Sr2Pb(PO4)2 (space group P21/c)
functional: ML-r2SCAN+U
formation energy: -2.86 eV/atom

TaC deposited on Ge(110)
functional: ML-r2SCAN with HSE06 band edges
remark: this method failed a lab check
electron barrier: 0.48 eV

Ag3In on Si(111), with segregated Zn
functional: ML-r2SCAN with HSE06 band edges
remark: this method failed a lab check
electron barrier: 0.72 eV

CaI2 in bilayer form
functional: ML-r2SCAN+rVV10
remark: this method failed a lab check
work of separation: 0.163 J/m²

rhombohedral Mg4Rh2GaAs (space group R3m)
functional: ML-r²SCAN
shear modulus: 35.2 GPa

monoclinic PaTiCl6 (space group C2/m)
functional: ML-r2SCAN+U+rVV10
electron effective mass: 5.0 m_e

monoclinic AgCrZrS4 (space group Cm), substitutional F impurity at the S site
functional: ML-DD-RSH-CAM
remark: further charges may be stable
transition level above valence band (0/-1): 1.71 eV

orthorhombic Na3O(OH) (space group Pnma), neutral missing O atom, O-rich limit
functional: ML-r²SCAN
formation energy: 3.71 eV

BaCuTlH7 (space group C2/c), Cu and Tl on each other's sites, charge: 0
functional: ML-r²SCAN
energy to exchange two nearby atoms: 1.27 eV

Ba5Pd2Ga (space group I4/mcm)
functional: ML-r²SCAN
formation energy: -0.44 eV/atom

trigonal FePo2 (space group P-3m1)
functional: ML-r2SCAN+rVV10
shear modulus: 15.3 GPa

monoclinic MgPd2(PO4)2 (space group P2_1/c)
functional: ML-r²SCAN
mean lattice thermal conductivity with one isotope of each element at 300 K by the Boltzmann equation in r2SCAN: 8.0 W/(m K)